Estimated by a model fitted to DFT

Task: estimate the estimated HSE06 result for a nearest-neighbor pair of a V_Ga vacancy and La in place of one Ga atom in wurtzite GaN (P63mc).
Answer: complex binding energy with E_F at the conduction band's bottom 0.88 eV

Q: What does estimated HSE06 give for magnesium replacing an indium atom next to substitutional tin on the indium sublattice in CuAu-type InGaAs2 (an ordered alloy)?
A: The E_B (neutral) is 0.87 eV.

Task: estimate the ML-predicted HSE06 result for Y substituting for B next to interstitial Cu in hexagonal BN.
Answer: binding energy of the complex formed via Y_B(0) + Cu_i(+1) → Y_B–Cu_i(+1) 1.09 eV

Q: What does surrogate HSE06 give for the nearest-neighbour pair of N at an interstitial site and an extra Li atom between lattice sites in monoclinic HfO2?
A: The Fermi-level-dependent binding energy at the conduction band's bottom is 0.75 eV.